Surrogate-model predictions

{"compound": "tetragonal strontium titanium oxide", "space_group": "I4/mcm", "system": "Ca_Sr–La_Sr complex", "method": "surrogate HSE", "binding energy of the complex (> 0 is attractive) for Ca_Sr^{×} + La_Sr^{•} → (Ca_Sr-La_Sr)^{•} [eV]": -0.18}
{"compound": "wurtzite beryllia", "system": "F_O–Si_Be complex", "method": "surrogate HSE", "binding energy of the complex (> 0 is attractive) for F_O^{•} + Si_Be^{••} → (F_O-Si_Be)^{•••} [eV]": -1.9}
{"compound": "sapphire (aluminium oxide)", "system": "substitutional carbon on the oxygen site complexed with interstitial vanadium", "method": "surrogate HSE", "binding energy of the complex (> 0 is attractive) for C_O^{•••••} + vanadium_i^{•••} → (C_O-vanadium_i)^{••••••••} [eV]": -3.08}
{"compound": "zinc(II) oxide (ZnO)", "system": "Cl_O–Ta_Zn complex", "method": "ML-predicted HSE", "binding energy of the complex (> 0 is attractive) for Fermi energy at mid-gap [eV]": -1.61}
{"compound": "monoclinic zirconium oxide", "system": "In_Zr–La_Zr complex", "method": "ML-HSE", "binding energy of the complex (> 0 is attractive) for Fermi energy at the conduction band edge [eV]": -0.03}
{"compound": "HfZrO4", "space_group": "Pc", "system": "S on O's site next to W on Hf's site, an ordered alloy", "method": "ML-estimated HSE", "binding energy of the complex (> 0 is attractive) for S_O^{×} + W_Hf′′′ → (S_O-W_Hf)′′′ [eV]": 1.15}
{"compound": "ceria (cerium(IV) oxide)", "system": "C_O–In_Ce complex", "method": "ML-HSE", "binding energy of the complex (> 0 is attractive) for C_O′′ + In_Ce′ → (C_O-In_Ce)′′′ [eV]": 0.44}
{"compound": "gallium(III) arsenide (GaAs)", "system": "C_Ga–Si_As complex", "method": "ML-estimated HSE", "binding energy of the complex (> 0 is attractive) for Fermi energy at the valence band edge [eV]": 0.94}
{"compound": "monoclinic hafnium dioxide", "system": "Br_O–V_O complex", "method": "ML-HSE", "binding energy of the complex (> 0 is attractive) for Br_O^{•••} + V_O^{••} → (Br_O-V_O)^{•••••} [eV]": -0.53}
{"compound": "beta-gallia", "system": "In_Ga–Mo_Ga complex", "method": "estimated HSE", "binding energy of the complex (> 0 is attractive) for neutral pair from neutral constituents [eV]": 0}
{"compound": "3C-carborundum", "system": "Sb_C–H_i complex", "method": "estimated HSE", "binding energy of the complex (> 0 is attractive) for Sb_C^{•} + H_i′ → (Sb_C-H_i)^{×} [eV]": 0.85}
{"compound": "α-quartz SiO2", "space_group": "P3221", "system": "As on O's site next to Ba on Si's site", "method": "ML-HSE", "binding energy of the complex (> 0 is attractive) for As_O′ + Ba_Si′′ → (As_O-Ba_Si)′′′ [eV]": -0.57}